Estimates for ideal, clean interfaces

NiAl(110) on CaO(110) (rock salt structure) was studied in ML-predicted r2SCAN+rVV10 (remark: this method failed a lab check: a work of adhesion's change between two substrates), where its work of interfacial separation per unit area equals 1.6 J/m2.
an Os(0001)/NiSi(011) (MnP type) stack was studied in ML-predicted r2SCAN+rVV10 (remark: this method has passed no lab check, and failed one on pairs that react), where its work of interfacial separation per unit area equals 4.3 J/m2.
a Ru(0001) (P6_3/mmc)/CaCO3(10-14) (R-3c) junction was studied in ML-predicted r2SCAN+rVV10 (remark: this method failed a lab check: work of separation), where its interface separation energy equals 0.8 J/m2.
a Sr(111)/BN(0001) (layered boron nitride structure) stack was studied in ML-predicted r2SCAN+rVV10 (remark: this method failed its lab check), where its work of interfacial separation per unit area equals 0.3 J/m2.
a ThN(100) (Fm-3m)/YSi2(001) (I4_1/amd) junction was studied in ML-predicted r2SCAN+rVV10, where its interface separation energy equals 2.1 J/m2.
a CaS(100) (Fm-3m)/Gd3BiO3(20-1) (C2/m) junction was studied in ML-predicted r2SCAN+rVV10, where its interface separation energy equals 0.8 J/m2.
a TiSi(210) (Pnma)/TaAs(001) (I4_1md) junction was studied in ML-predicted r2SCAN+rVV10, where its interface separation energy equals 4.1 J/m2.
Within ML-predicted r2SCAN+rVV10, a W(100) (Im-3m)/Ag2BaGeS4(110) (I-42m) junction (remark: this method failed a lab check: work of separation) is found to have an interface separation energy of 2.6 J/m2.
Within ML-predicted r2SCAN+rVV10, a Hf5Ge3(10-11) (P6_3/mcm)/Pm(0001) (P6_3/mmc) junction is found to have an interface separation energy of 2.7 J/m2.
Li(110) on SiO2(0001) (quartz structure) was studied in ML-predicted r2SCAN+rVV10 (remark: this method failed a lab check: a work of adhesion's change between two substrates), where its work of interfacial separation per unit area equals 0.5 J/m2.
an Ag3Sn(100) (Pmmn)/CaH2(011) (Pnma) junction was studied in ML-predicted r2SCAN+rVV10 (remark: this method failed a lab check: work of separation), where its interface separation energy equals 0.8 J/m2.
Within ML-predicted r2SCAN+rVV10, an Au(111)/Al-terminated Ta2AlC(0001) (211 MAX type) stack (remark: this method has passed no lab check, and failed one on pairs that react) is found to have a work of interfacial separation per unit area of 3.3 J/m2.
a La(0001) (P6_3/mmc)/GaS(0001) (P6_3/mmc) junction was studied in ML-predicted r2SCAN+rVV10 (remark: this method failed a lab check: work of separation), where its interface separation energy equals 1.1 J/m2.
a Gd2BiO2(001) (I4/mmm)/Cr(110) (Im-3m) junction was studied in ML-predicted r2SCAN+rVV10, where its interface separation energy equals 2.7 J/m2.
Within ML-predicted r2SCAN+rVV10, a NiAl(110) (Pm-3m)/Zr5Si3(10-10) (P6_3/mcm) junction is found to have an interface separation energy of 3.5 J/m2.
a HfN(100) (Fm-3m)/SiC(110) (F-43m) junction was studied in ML-predicted r2SCAN+rVV10 (remark: this method failed a lab check: work of separation), where its interface separation energy equals 2.8 J/m2.